# Learned estimates of DFT results for real and hypothetical materials

SrCaSnO4 (space group I4mm) by ML-r2SCAN shifted to the HSE06 gap => photovoltaic efficiency limit of a 0.5 μm film from direct optical transitions 0.0 %
NaGaV4S8 (space group I-4) by ML-r2SCAN+U shifted to the HSE06 gap => photovoltaic efficiency limit of a 0.5 μm film from direct optical transitions 26.6 %
K3YAs2O6 (space group P-3m1) by ML-r2SCAN shifted to the HSE06 gap => photovoltaic efficiency limit of a 0.5 μm film from direct optical transitions 0.0 %
Ca2BrClF2 (space group I-4c2) by ML-r2SCAN+rVV10 shifted to the HSE06 gap => photovoltaic efficiency limit of a 0.5 μm film from direct optical transitions 0.0 %
SrZnOSe (space group R-3) by ML-r2SCAN shifted to the HSE06 gap => photovoltaic efficiency limit of a 0.5 μm film from direct optical transitions 3.7 %
ZnGaSP (space group Cc) by ML-r2SCAN shifted to the HSE06 gap => photovoltaic efficiency limit of a 0.5 μm film from direct optical transitions 6.1 %
Mn4Ta2O9 (space group Cc) by ML-r2SCAN+U shifted to the HSE06 gap => photovoltaic efficiency limit of a 0.5 μm film from direct optical transitions 0.3 %
SnAsH5CO6 (space group P-1) by ML-r2SCAN+rVV10 shifted to the HSE06 gap => photovoltaic efficiency limit of a 0.5 μm film from direct optical transitions 0.0 %